Machine-learning estimates, not calculations

compound	method	remark	result
orthorhombic BaTiO3(010) with a cubic ZnGa2O4(100) overlayer	ML-r2SCAN+rVV10	-	ideal work of separation (W_sep) 2 J m-2
fcc Th(111) with an orthorhombic Cu3Sn(100) overlayer	ML-r2SCAN+rVV10	-	ideal work of separation (W_sep) 2.51 J m-2
cubic HfC(100) with a tetragonal Hf3Si2(100) overlayer	ML-r2SCAN+rVV10	-	ideal work of separation (W_sep) 2.92 J m-2
P4/nmm CuMnAs(001) on P4/nmm WO3(001)	ML-r2SCAN+rVV10	this method failed a lab check: work of separation	ideal work of separation (W_sep) 1.23 J m-2
orthorhombic Bi2O2S(011) with an orthorhombic YCuS2(100) overlayer	ML-r2SCAN+rVV10	-	ideal work of separation (W_sep) 1.02 J m-2
orthorhombic InI(010) with an α-Pt2Si(112) overlayer	ML-r2SCAN+rVV10	this method failed a lab check: work of separation	ideal work of separation (W_sep) 1.1 J m-2
perovskite Ti3AlC(100) with a L21 Co2MnAl(100) overlayer	ML-r2SCAN+rVV10	-	ideal work of separation (W_sep) 5.21 J m-2
hexagonal Ta4AlC3(0001) with a cubic HoTl(111) overlayer	ML-r2SCAN+rVV10	-	ideal work of separation (W_sep) 3.2 J m-2
cubic antiperovskite Ca3PN(110) with a tetragonal W5Si3(110) overlayer	ML-r2SCAN+rVV10	this method failed a lab check: work of separation	ideal work of separation (W_sep) 2.03 J m-2
P-3m1 TiTe2(0001) on P6322 BaAl2O4(0001)	ML-r2SCAN+rVV10	this method failed a lab check: work of separation	ideal work of separation (W_sep) 0.36 J m-2
trigonal SrMg2Sb2(0001) with a tetragonal AgLaOS(102) overlayer	ML-r2SCAN+rVV10	-	ideal work of separation (W_sep) 1.05 J m-2
rhombohedral Sr2NI(0001) with a tetragonal BaS3(101) overlayer	ML-r2SCAN+rVV10	-	ideal work of separation (W_sep) 0.31 J m-2
tetragonal CuAl2(211) with a MAX-phase Zr2InN(0001) overlayer	ML-r2SCAN+rVV10	-	ideal work of separation (W_sep) 3.67 J m-2
rhombohedral Ti2O3(0001) with a hexagonal V2AlC(0001) overlayer	ML-r2SCAN+rVV10	-	ideal work of separation (W_sep) 3.2 J m-2
R32 Ni3Se2(10-11) on Pnma SrCaGe(100)	ML-r2SCAN+rVV10	this method failed a lab check: work of separation	ideal work of separation (W_sep) 1.17 J m-2
hexagonal PtSb(10-11) with a cubic Fe(111) overlayer	ML-r2SCAN+rVV10	-	ideal work of separation (W_sep) 3.04 J m-2
trigonal CaZn2P2(0001) with a cubic Ge(111) overlayer	ML-r2SCAN+rVV10	-	ideal work of separation (W_sep) 1.33 J m-2
Pnma TiSi(210) on Fd-3m YNi2(100)	ML-r2SCAN+rVV10	-	ideal work of separation (W_sep) 3.24 J m-2
L10 NbIr(100) with a tetragonal Ta2Si(112) overlayer	ML-r2SCAN+rVV10	-	ideal work of separation (W_sep) 5.24 J m-2
orthorhombic AlInN2(100) [wurtzite (11-20)] with a tetragonal Ni2B(101) overlayer	ML-r2SCAN+rVV10	this method failed a lab check: work of separation	ideal work of separation (W_sep) 2.21 J m-2
tetragonal GeO2(110) with a tetragonal Zr3Te(101) overlayer	ML-r2SCAN+rVV10	this method failed a lab check: work of separation	ideal work of separation (W_sep) 2.16 J m-2
antifluorite Na2O(111) with a cubic CeO2(111) overlayer	ML-r2SCAN+rVV10	-	ideal work of separation (W_sep) 1 J m-2
Ni(001) on WO3(001) (monoclinic tungsten trioxide structure)	ML-r2SCAN+rVV10	this method failed a lab check: a work of adhesion's change between two substrates	separation work 1.16 J m-2
Im-3m Na(110) on P21/m Pt6Si5(001)	ML-r2SCAN+rVV10	-	ideal work of separation (W_sep) 1.73 J m-2
hexagonal WC(10-10) with a cubic ScSb(100) overlayer	ML-r2SCAN+rVV10	-	ideal work of separation (W_sep) 1.85 J m-2
Cu(111) deposited on X1 oxyorthosilicate-type La2SiO5(−101)	ML-r2SCAN+rVV10	this method failed a lab check: a work of adhesion's change between two substrates	separation work 0.88 J m-2
Td-WTe2(001) with a cubic AuZn(100) overlayer	ML-r2SCAN+rVV10	-	ideal work of separation (W_sep) 0.88 J m-2
rhombohedral KErTe2(0001) with a rhombohedral Ca2PI(0001) overlayer	ML-r2SCAN+rVV10	-	ideal work of separation (W_sep) 0.23 J m-2
Fd-3m LaRu2(111) on Fd-3m ScNi2(111)	ML-r2SCAN+rVV10	-	ideal work of separation (W_sep) 3.43 J m-2
monoclinic Y2SiO5(10-1) with a Td-WTe2(001) overlayer	ML-r2SCAN+rVV10	this method failed a lab check: work of separation	ideal work of separation (W_sep) 0.3 J m-2
TaN(10-11) (P-6m2) with a D022 NbGa3(112) overlayer	ML-r2SCAN+rVV10	-	ideal work of separation (W_sep) 3.6 J m-2
hexagonal Ti(10-10) with a β′-NbRu(101) overlayer	ML-r2SCAN+rVV10	-	ideal work of separation (W_sep) 5.12 J m-2